Surrogate-model predictions for real and hypothetical materials

Zr2Ga3N [P-3m1] by ML-r²SCAN+rVV10 => estimated electronic band gap 0.00 eV